Machine-learning estimates, not calculations

Interstitial Cu in charge state 0 in α-quartz SiO2 was studied in ML-estimated HSE06, where its activation energy for migration equals 0.13 eV.

Interstitial nitrogen diffusion in BAs (F-43m) (zinc-blende, charge -3) was studied in ML-estimated r2SCAN, where its diffusion barrier equals 1.94 eV.

A complex of Ga on the Si sublattice and the Be_C substitutional defect at nearest-neighbour separation in 4H-SiC was studied in surrogate HSE06 (remark: shallow levels aren't counted), where its distance of the +1/0 level below the conduction band equals 2.73 eV.

Within ML-estimated HSE06, the nearest-neighbour pair of the Cr interstitial and Cu at an interstitial site in monoclinic HfO2 (P21/c) is found to have a binding energy for Cr_i(+1) + Cu_i(+1) → Cr_i–Cu_i(+2) of 0.16 eV.

La at a Ga site paired with a N atom occupying an O site in β-Ga2O3 (C2/m) was studied in ML-HSE06 (remark: shallow levels aren't counted), where its +1/0 thermodynamic level below the CBM equals 2.28 eV.

Zn on Ga's site next to interstitial vanadium (V, which isn't a vacancy) in wurtzite GaN (P63mc) was studied in ML-estimated hybrid DFT (HSE06) (remark: shallow levels aren't counted), where its (+/0) defect level above the top of the valence band equals 2.63 eV.

A Ta_Si substitution beside Sc at a Si site in Si2N2O (Cmc21) was studied in surrogate HSE06, where its binding energy (attraction positive) for Sc_Si(-1) + Ta_Si(+1) → Sc_Si–Ta_Si(0) equals 0.99 eV.

A Fe_i interstitial paired with a Sb atom at an interstitial site in zinc-blende GaSb was studied in surrogate HSE06 (remark: shallow levels aren't counted), where its thermodynamic 0/-1 level above the valence band equals 0.62 eV.

A single O atom replacing N with the Y_Al substitutional defect as its nearest neighbour in w-AlN was studied in estimated HSE06, where its binding energy when E_F lies at mid-gap equals 0.54 eV.

Within ML-HSE06, selenium in place of one sulfur atom beside indium replacing a molybdenum atom in molybdenite (MoS2) (P63/mmc) is found to have a binding energy of the -2 complex of -0.04 eV.

Si on Sn's site next to Zr on Sn's site in romarchite (SnO) was studied in surrogate HSE06, where its binding energy associated with Si_Sn(0) + Zr_Sn(0) → Si_Sn–Zr_Sn(0) equals 0.09 eV.

A nearest-neighbor pair of a F_i interstitial and carbon substituting for aluminum in α-Al2O3 was studied in ML-HSE06 (remark: shallow levels aren't counted), where its distance of the -4/-6 level below the conduction band equals 0.52 eV.